Machine-learning estimates, not calculations

When the Li_i defect with one Mg atom in place of a host C atom as its nearest neighbour in 4H-SiC is calculated with ML-predicted HSE06, the energy released by the reaction Mg_C(+1) + Li_i(+1) → Mg_C–Li_i(+2) is 0.59 eV.